Estimated by a model fitted to DFT

Formula	Functional	Remark	Work of separation [J/m²]
P4/nmm TaMoN(001) on I4/mmm VNi3(101)	ML-r2SCAN+rVV10	-	3.07
Mg$_{2}$V$_{2}$O$_{7}$(001)/Bi$_{2}$O$_{2}$Te(103) interface	ML-r2SCAN+rVV10	-	0.7
GdVO$_{4}$(100)/ZrGeO$_{4}$(112) interface	ML-r2SCAN+rVV10	-	1.84
CoPt(001)/PbF$_{4}$(001) interface	ML-r2SCAN+rVV10	this method failed a lab check: work of separation	2.6
BeS(100)/RbF(100) interface	ML-r2SCAN+rVV10	-	0.82
Co$_{2}$FeAl(100)/LaOF(001) interface	ML-r2SCAN+rVV10	this method failed a lab check: work of separation	1.14
ZrTe(10-10)/Ta$_{2}$B(001) interface	ML-r2SCAN+rVV10	-	1.96
Co$_{2}$MnSi(110)/SrTe(100) interface	ML-r2SCAN+rVV10	this method failed a lab check: work of separation	0.97
Pm-3m TbZn(110) on P-6m2 TaN(11-20)	ML-r2SCAN+rVV10	-	3.42
PdHg(101)/rhombohedral CuAlO$_{2}$(01-12) interface	ML-r2SCAN+rVV10	this method failed a lab check: work of separation	0.79
HfN(100)/VP(10-10) interface	ML-r2SCAN+rVV10	-	2.33
cubic La(111)/Nb$_{2}$B$_{3}$(111) interface	ML-r2SCAN+rVV10	-	3.07
LaRu$_{2}$(111)/Si$_{2}$N$_{2}$O(110) interface	ML-r2SCAN+rVV10	this method failed a lab check: work of separation	2.72
HfIr$_{3}$(111)/AuSn$_{4}$(010) interface	ML-r2SCAN+rVV10	-	2.63
TiSi$_{2}$(010) (Cmcm)/CaF$_{2}$(110) interface	ML-r2SCAN+rVV10	this method failed a lab check: work of separation	0.86
rhombohedral LaAlO$_{3}$(10-14)/cubic GaN(110) interface	ML-r2SCAN+rVV10	-	2.44
Ca(111) on TaN-ended TaN(11−21) (ε-TaN structure)	ML-r2SCAN+rVV10	this method has passed no lab check, and failed one on pairs that react	2.22
HfTe$_{5}$(010)/TaAs(103) interface	ML-r2SCAN+rVV10	-	0.42
ScPd$_{3}$(110)/Cu(111) interface	ML-r2SCAN+rVV10	-	3.23
RuO$_{2}$(110)/Na$_{2}$PtO$_{2}$(001) interface	ML-r2SCAN+rVV10	this method failed a lab check: work of separation	1.08
Sr(111)/VN(001) stack	ML-r2SCAN+rVV10	this method has passed no lab check, and failed one on pairs that react	1.32
MoSi$_{2}$(101)/Ta$_{2}$Se(001) interface	ML-r2SCAN+rVV10	-	0.56
LaSb(100)/Ca$_{3}$PN(110) interface	ML-r2SCAN+rVV10	this method failed a lab check: work of separation	0.59
P4/mmm TiAl(001) on Pnma CoB(110)	ML-r2SCAN+rVV10	-	5.73
Cmcm TiSi2(010) on Fm-3m AcH2(111)	ML-r2SCAN+rVV10	-	2.06
ilmenite-type CaSnO$_{3}$(10-14)/LaGaO$_{3}$(001) interface	ML-r2SCAN+rVV10	-	2.02
P-3m1 Ta2C(01-11) on F-43m SiGe(110)	ML-r2SCAN+rVV10	this method failed a lab check: work of separation	2.8
Ti$_{3}$O(0001)/PrB$_{6}$(111) interface	ML-r2SCAN+rVV10	-	3.7
MnPd(110)/Ru(10-11) interface	ML-r2SCAN+rVV10	-	4.14
MoSi$_{2}$(110)/NbC(100) interface	ML-r2SCAN+rVV10	-	2.34
C2/c BiO2(111) on P63/mmc WSe2(0001)	ML-r2SCAN+rVV10	-	0.4
SrPd$_{2}$(100)/TiAl$_{3}$(001) interface	ML-r2SCAN+rVV10	-	3.44